ML estimates for materials that may not exist (not simulated directly)

1. monoclinic KAsSe3 (No. 14), selenium-site bromine, at the defect's most favorable μ limit: ML-r²SCAN+rVV10 with HSE06 band edges (remark: further charges may be stable) formation energy for E_F in the middle of the band gap 1.15 eV